Q: What does ML-HSE06 + SOC give for Hg0.6875Zn0.1875Cd0.125Te/Cd0.8125Mg0.1875Te on CdTe(001) (remark: this method failed a lab check)?
A: The valence band step from Cd0.8125Mg0.1875Te to Hg0.6875Zn0.1875Cd0.125Te is 0.47 eV.

Q: What does ML-r²SCAN+rVV10 give for amorphous Zn43Sn36Zr21 oxide (remark: a learned potential made the glass)?
A: The mass density is 6.02 g/cm³.

Task: estimate the ML-r²SCAN+rVV10 result for RuAl(110) on rock salt-structured LiCl(001) (remark: this method failed a lab check).
Answer: work of interfacial separation per unit area 0.44 J/m^2

Task: estimate the ML-r²SCAN+rVV10 with HSE06 band edges result for the tetragonal WSi2(101)/antifluorite K2S(110) contact (remark: this method failed a lab check).
Answer: Ec − EF at the interface 0.67 eV